Surrogate-model predictions

When NbP(101) (I41md) on ThRh3(100) (Pm-3m) is calculated with surrogate r2SCAN+rVV10, the work of separation is 5.02 J m-2.

When P4/nmm LaCuOS(001) on P42/nmc HfO2(100) is calculated with surrogate r2SCAN+rVV10, the work of separation is 1.1 J m-2.

We ran surrogate r2SCAN+rVV10 on Hf5Al3N(10-11) (P63/mcm) on NbPd3(101) (I4/mmm) and found that its work of separation is 4.7 J m-2.

We ran surrogate r2SCAN+rVV10 on the Bi(0001)/HfC(001) interface (remark: this method has passed no lab check, and failed one on pairs that react) and found that its work of separation is 0.75 J m-2.